These calculated values have been blurred a little, so none is exact

Within approximate HSE06, the Zr_Hf-V_O complex in monoclinic HfO2 is found to have a binding energy associated with Zr_Hf(0) + v_O(+1) → Zr_Hf–v_O(+1) of -0.2 eV. The C vacancy and substitutional O on the C site on neighbouring sites in 4H-SiC was studied in approximate HSE06, where its binding energy of the complex formed via O_C(0) + v_C(0) → O_C–v_C(0) equals 2.58 eV. Within approximate HSE06, La on Al's site in alpha-Al2O3 (space group R-3c) is found to have a (+2/+1) level measured from the valence band maximum of 0.13 eV.